Surrogate-model predictions

crystal; symmetry; system; method; pair binding energy for Fermi level at the host's own trapped hole's level (positive means attraction) [eV]
monoclinic hafnium oxide; P21/c; Ta-Cu pair (Ta_Hf–Cu_i); ML-DFT-HSE06; -0.83